Surrogate-model predictions

Calculations on ilmenite-type CaSnO3(10-14) deposited on CuBr(110) with ML-r²SCAN+rVV10 yield a work of separation of 0.8 J/m². Calculations on P63/mmc Hf(0001) on Im-3m Li(110) with ML-r²SCAN+rVV10 yield a work of separation of 1.9 J/m². Calculations on Nb2C(011) deposited on TbVO4(110) with ML-r²SCAN+rVV10 (remark: this method failed a lab check: work of separation) yield a work of separation of 2 J/m². Calculations on TiTc(111) deposited on Cu(110) with ML-r²SCAN+rVV10 yield a work of separation of 3.9 J/m². With ML-r²SCAN+rVV10, we obtain for NbSe3(001) deposited on Ac(111) a work of separation of 2.1 J/m². With ML-r²SCAN+rVV10, we obtain for rhombohedral BaTiO3(11-20) deposited on BaZnO2(01-12) a work of separation of 1.9 J/m². Calculations on NiB(111) deposited on Al(100) with ML-r²SCAN+rVV10 yield a work of separation of 2.7 J/m². Calculations on hexagonal Co(0001) deposited on VB(010) with ML-r²SCAN+rVV10 yield a work of separation of 6 J/m². With ML-r²SCAN+rVV10, we obtain for FeB(110) deposited on cubic TaN(100) a work of separation of 2.5 J/m². With ML-r²SCAN+rVV10, we obtain for AgGaTe2(101) deposited on ScPdSb(110) a work of separation of 1.2 J/m². With ML-r²SCAN+rVV10, we obtain for Pt(100) deposited on Y3Ge4(001) a work of separation of 4.4 J/m². With ML-r²SCAN+rVV10, we obtain for CuAl2(101) deposited on V2GaC(0001) a work of separation of 4 J/m².